Predictions of a model fitted to DFT for real and hypothetical materials.

| compound | symmetry | system | method | remark | result |
|---|---|---|---|---|---|
| tetragonal Ir₈Tc | I4/mmm | (103) surface | ML-r2SCAN+rVV10 | - | work function 5.17 eV |
| cubic GaPd₂Rh | Fm3̄m | gallium–palladium anti-site defect pair, charge: 0 | ML-r2SCAN | - | energy to exchange two nearby atoms 0.85 eV |
| Cs3Sr2Ag4Sn7Pd3 | P-3m1 | - | ML-r2SCAN | - | predicted band gap 0.00 eV |
| CaHfₓTi₁₋ₓO₃ (x = 0.25)/KTaₓNb₁₋ₓO₃ (x = 0.5) heterojunction on a (001) KTaO₃ substrate | - | - | an ML model of a dielectric-dependent hybrid+SOC | this method failed a lab check | electron barrier from the first layer into the second -0.63 eV |
| MnZr2Mo | P4/mmm | (100) surface | ML-r2SCAN+rVV10 | - | surface energy 2.15 J/m2 |
| orthorhombic AuVNb₂ | Ama2 | - | ML-r2SCAN | - | shear modulus 76 GPa |
| orthorhombic Sc₃₅Al₁₂N₂₅ | Amm2 | - | ML-r2SCAN | - | predicted band gap 0.00 eV |
| film of TaPt₂ on SiGe(110) | - | - | ML-r2SCAN with HSE06 band edges | this method failed a lab check | electron barrier 0.77 eV |
| monoclinic Ga₂CaSiN₄ | P2/m | (101) surface, from the bulk band edges | ML-r2SCAN | - | ionization potential 4.07 eV |
| triclinic V₃Ga₂LiO₁₂ | P1̄ | (100) surface, from the bulk band edges | ML-r2SCAN+U | - | ionization potential 7.75 eV |
| Fe5BeB2 | I4/mcm | - | ML-r2SCAN | - | formation energy -0.21 eV/atom |
| Mn3Pd6Ag | Cmmm | - | ML-r2SCAN | - | formation energy -0.38 eV/atom |
| monoclinic Zr₆ZnAs₃ | P2₁/m | - | ML-r2SCAN | - | plasma frequency 1.95 eV |
| rhombohedral RuPd₂Cs₂ | R3̄m | - | ML-r2SCAN+rVV10 | - | predicted band gap 0.00 eV |
| RbBH4 | P42/nmc | - | ML-r2SCAN | - | hole mass 3.7 m_e |
| monoclinic Ti₂Ga₂O₇ | C2/m | - | ML-r2SCAN | - | bulk modulus 168 GPa |
| triclinic V₂Cu₃Bi₄O₁₄ | P1̄ | - | ML-r2SCAN+U, with HSE06's ε∞ | - | static dielectric constant 19.7 |
| amorphous SiO₂–Pd₃Nb interface | - | - | ML-r2SCAN | a learned potential made the glass | unrelaxed work of separation 0.50 J/m² |
| CoCr(AsO4)2 | P21/m | - | ML-r2SCAN+U | - | electron effective mass 14.3 m_e |
| NaNb7Sn2C6 | P-3m1 | - | ML-r2SCAN | - | formation energy -0.52 eV/atom |
| MoBC | Cmcm | (110) surface | ML-r2SCAN | - | work function 4.43 eV |
| monoclinic SnCa₄Se₄S | C2/m | calculated at 300 K | ML-r2SCAN+rVV10 | - | isotopically pure lattice thermal conductivity 2.90 W/(m K) |
| MnF2 | P42/mnm | (100) surface, from the bulk band edges | ML-r2SCAN+U | - | ionization potential 7.09 eV |
| film of PtPb₄ on ZnO(101̄0) | - | - | ML-r2SCAN | - | interface energy 0.91 J/m² |
| tetragonal Al₅Ir₄Mn₇ | P4mm | - | ML-r2SCAN, quasi-harmonic to first order | - | mean linear thermal expansion at 300 K by r2SCAN 11.1 10⁻⁶/K |
| orthorhombic MgSmSi | Pnma | - | ML-revTPSS | - | formation energy -0.56 eV/atom |
| Cu₃Au(111)–single-layer ZrSe₃ interface | - | - | ML-r2SCAN+rVV10 with HSE06 band edges | this method failed a lab check | electron barrier 0.27 eV |
| LaTa on amorphous HfO2 with 4.5 O/nm² between them | - | - | ML-r2SCAN | a learned potential made the glass | unrelaxed work of separation 3.22 J/m² |
| cubic GdYN₂ | Fd3̄m | - | ML-HSE06 | - | predicted band gap 0.86 eV |
| a-(ZnO)₀.₈₇(SrO)₀.₁₃ | - | - | ML-r2SCAN+rVV10 | a learned potential made the glass | formation energy -1.72 eV/atom |
| orthorhombic PdTi₃N | Imma | - | ML-r2SCAN | - | plasma frequency 2.72 eV |
| ZrFe5 | P6/mmm | Fe and Zr on each other's sites, charge: 0 | ML-r2SCAN+rVV10 | - | energy to exchange two nearby atoms 2.22 eV |